Surrogate-model predictions

ML-predicted r²SCAN+rVV10 run on film of hexagonal Cr2AlC(10-10) on orthorhombic VB(111) finished: work of separation = 3.02 J/m²
ML-predicted r²SCAN+rVV10 run on film of monoclinic Ni3Sn4(20-1) on cubic Li2S(111) (remark: this method failed a lab check: work of separation) finished: work of separation = 0.62 J/m²
ML-predicted r²SCAN+rVV10 run on P6/mmm FeSn(10-10) on I41/amd TiO2(101) (remark: this method failed a lab check: work of separation) finished: work of separation = 0.62 J/m²
ML-predicted r²SCAN+rVV10 run on I-43m Pd16S7(110) on P63/mmc V2GaC(0001) finished: work of separation = 4.36 J/m²
ML-predicted r²SCAN+rVV10 run on film of hexagonal LaCu2(10-11) on cubic NaBr(100) (remark: this method failed a lab check: work of separation) finished: work of separation = 0.46 J/m²
ML-predicted r²SCAN+rVV10 run on film of orthorhombic ScSi(010) on monoclinic TiS3(10-1) (remark: this method failed a lab check: work of separation) finished: work of separation = 1.68 J/m²
ML-predicted r²SCAN+rVV10 run on Pm-3m LaSn3(110) on Fd-3m ZrW2(110) finished: work of separation = 3.31 J/m²
ML-predicted r²SCAN+rVV10 run on P63/mmc Sm(0001) on Fm-3m Ir(111) finished: work of separation = 4.43 J/m²
ML-predicted r²SCAN+rVV10 run on film of cubic VN(100) on monoclinic BiSe2(100) (remark: this method failed a lab check: work of separation) finished: work of separation = 0.97 J/m²
ML-predicted r²SCAN+rVV10 run on film of delafossite PtCoO2(01-12) on trigonal TiS2(0001) (remark: this method failed a lab check: work of separation) finished: work of separation = 0.77 J/m²
ML-predicted r²SCAN+rVV10 run on film of rhombohedral Ti8C5(01-12) on tetragonal Sn(100) finished: work of separation = 2.43 J/m²
ML-predicted r²SCAN+rVV10 run on film of hexagonal NiAs(10-10) on 2H-AgAlO2(10-10) (remark: this method failed a lab check: work of separation) finished: work of separation = 0.45 J/m²
ML-predicted r²SCAN+rVV10 run on film of cubic LuMg(110) on columbite CaNb2O6(010) (remark: this method failed a lab check: work of separation) finished: work of separation = 2.2 J/m²
ML-predicted r²SCAN+rVV10 run on film of rhombohedral SrSn2As2(0001) on pyrochlore Bi2Ir2O7(111) finished: work of separation = 1.02 J/m²
ML-predicted r²SCAN+rVV10 run on Pm-3m TiIr3(100) on I4/m XeIF7(001) (remark: this method failed a lab check: work of separation) finished: work of separation = 0.71 J/m²
ML-predicted r²SCAN+rVV10 run on film of cubic Li2S(111) on cubic HfO2(110) finished: work of separation = 1.38 J/m²
ML-predicted r²SCAN+rVV10 run on film of hexagonal MgB2(10-11) on cubic LaSe(100) finished: work of separation = 1.29 J/m²
ML-predicted r²SCAN+rVV10 run on Pm-3m ScAl3(110) on P6/mmm SrPd5(10-10) finished: work of separation = 4.35 J/m²
ML-predicted r²SCAN+rVV10 run on film of rock-salt LiI(100) on hexagonal LaSeF(0001) finished: work of separation = 0.62 J/m²
ML-predicted r²SCAN+rVV10 run on film of orthorhombic ZrGeTe4(010) on cubic HfPdSn(110) finished: work of separation = 1.19 J/m²
ML-predicted r²SCAN+rVV10 run on CuPd(110)/CaWO4(112) (scheelite structure) interface (remark: this method failed a lab check: a work of adhesion's change between two substrates) finished: work of separation = 0.79 J/m²
ML-predicted r²SCAN+rVV10 run on Rh(001) on Al2O3(01−12) (corundum structure) (remark: this method failed a lab check: a work of adhesion's change between two substrates) finished: work of separation = 1.8 J/m²
ML-predicted r²SCAN+rVV10 run on film of pyrochlore Bi2Ru2O7(100) on orthorhombic Co2Si(001) finished: work of separation = 2.22 J/m²
ML-predicted r²SCAN+rVV10 run on film of L21 Co2FeAl(110) on hexagonal TaSi2(10-10) finished: work of separation = 3.67 J/m²
ML-predicted r²SCAN+rVV10 run on film of tetragonal SrGa4(103) on bcc Li(110) finished: work of separation = 1.43 J/m²
ML-predicted r²SCAN+rVV10 run on film of orthorhombic Ti3B4(001) on body-centered tetragonal In(101) finished: work of separation = 2.64 J/m²
ML-predicted r²SCAN+rVV10 run on film of fcc Pt(111) on orthorhombic BaZnF4(110) (remark: this method failed a lab check: work of separation) finished: work of separation = 0.63 J/m²
ML-predicted r²SCAN+rVV10 run on film of hcp Lu(10-10) on anti-ThCr2Si2-type Gd2BiO2(101) finished: work of separation = 2.5 J/m²
ML-predicted r²SCAN+rVV10 run on Fm-3m NdS(100) on F-43m HfPdSn(100) (remark: this method failed a lab check: work of separation) finished: work of separation = 1.44 J/m²
ML-predicted r²SCAN+rVV10 run on film of tetragonal Ti5Te4(110) on B2 HoMg(100) finished: work of separation = 1.72 J/m²
ML-predicted r²SCAN+rVV10 run on P4/nmm CuMnAs(001) on P-6m2 ZrTe(10-10) finished: work of separation = 1.5 J/m²
ML-predicted r²SCAN+rVV10 run on I-42d CuGaS2(101) on P-4m2 Ga2AsP(100) [zincblende (110)] finished: work of separation = 0.77 J/m²